Q: What does ML-r²SCAN give for RbAg$_3$Au$_2$ [P6/mmm]?
A: The phonon-limited resistivity at 300 K is 8.4 μΩ cm.

Task: estimate the ML-r2SCAN+rVV10 result for amorphous silicon aluminum titanium oxide (Si$_{0.65}$Al$_{0.3}$Ti$_{0.05}$O$_{1.85}$) (remark: a learned potential made the glass).
Answer: density 2.45 g/cm³

Q: What does ML-HSE give for Ce$_2$ScSe$_4$I [Cm]?
A: The estimated band gap is 2.38 eV.

Q: What does ML-r2SCAN with HSE06's shift give for amorphous hafnium gallium magnesium oxide (Hf$_{0.54}$Ga$_{0.38}$Mg$_{0.08}$O$_{1.73}$) (remark: a learned potential made the glass; this method failed a lab check)?
A: The estimated Tauc gap is 5.06 eV.

Task: estimate the ML model of the study of adsorption in HSE06 (starting from r2SCAN+rVV10's structures) result for CsSrPO$_3$ (110) [C2/m].
Answer: adsorption energy of CO by HSE06 -0.32 eV

Q: What does ML-r2SCAN+rVV10 give for a niobium(110)/niobium pentoxide (110) stack (remark: this method failed a lab check)?
A: The work of separation is 2.45 J/m².

Task: estimate the ML-r2SCAN+rVV10 result for C$_{19}$H$_{16}$O$_3$ [P-1].
Answer: hole mass 9.5 m_e

Q: What does ML-r2SCAN+rVV10 give for amorphous P10Sr6Te71Fe13 (remark: a learned potential made the glass)?
A: The density is 5.40 g/cm³.